ML-r2SCAN gives AgLa4Te3 (P2/c, no. 13) (remark: without LO-TO splitting) an ω_max(Γ) of 150 cm^-1.

ML-r²SCAN+U gives ScNiMgO4 (C2/c, no. 15) (remark: without LO-TO splitting) an ω_max(Γ) of 660 cm^-1.

ML-r²SCANh predicts that Ti2CaS5 (Pmmn, no. 59) (remark: without LO-TO splitting) has an ω_max(Γ) of 471 cm^-1.

ML-r²SCAN+rVV10 predicts that Zr2PbO6 (C2/m, no. 12) (remark: without LO-TO splitting) has an ω_max(Γ) of 693 cm^-1.